Surrogate-model predictions for materials that may not exist.

- BeZnSn<sub>2</sub>As<sub>3</sub>N in P1, No. 1: ML-DFT (r2SCAN) static dielectric constant 16.0
- trigonal SiO<sub>2</sub>(10-10) with an orthorhombic BaTiO<sub>3</sub>(010) overlayer, lattice match 2: ML-r2SCAN+rVV10 (remark: this method failed a lab check) work of separation 3.03 J/m²
- Cs<sub>2</sub>TiSnW<sub>2</sub>O<sub>8</sub>(AsO<sub>4</sub>)<sub>2</sub> in P3, No. 143: ML-DFT (r2SCAN) electronic permittivity by r2SCAN 3.07
- film of tetragonal Ta<sub>2</sub>Si(112) on cubic BaO(100): ML-r2SCAN+rVV10 with HSE06 band edges (remark: this method failed a lab check) electron barrier 0.03 eV
- Mg<sub>3</sub>AgGe<sub>2</sub>Se<sub>2</sub>O<sub>12</sub> in P2<sub>1</sub>2<sub>1</sub>2, No. 18: ML-DFT (r2SCAN) (remark: without LO-TO splitting) highest zone-center phonon frequency 879 cm-1
- La<sub>2</sub>YAg<sub>2</sub>Al<sub>7</sub> intermetallic in R-3m, No. 166: ML-DFT (r2SCAN) plasma frequency 3.55 eV
- non-crystalline S-As-Sb-Se (24 at.% As, 18 at.% Sb and 18 at.% Se, balance S): an ML model of a learned potential density 3.89 g/cm³
- orthorhombic SrH<sub>2</sub>(011) with a cubic FeSi(110) overlayer: ML-r2SCAN+rVV10 (remark: this method failed a lab check) work of separation 1.64 J/m²
- lithium bismuth selenide (Li<sub>7</sub>BiSe<sub>2</sub>) in P6<sub>3</sub>/mmc, No. 194: ML-hybrid DFT (HSE06) electronic permittivity 5.83
- non-crystalline Si-Ge-Se-Sb (26 at.% Ge, 20 at.% Se and 9 at.% Sb, balance Si): ML-r2SCAN+D3 (remark: a learned potential made the glass) formation energy -0.12 eV/atom
- ZrAgNbSn intermetallic in Pmmm, No. 47: ML-DFT (r2SCAN) formation energy -0.21 eV/atom
- monoclinic Y<sub>2</sub>SiO<sub>5</sub>(10-1) with a cubic Cs(110) overlayer: ML-r2SCAN+rVV10 (remark: this method failed a lab check) work of separation 0.50 J/m²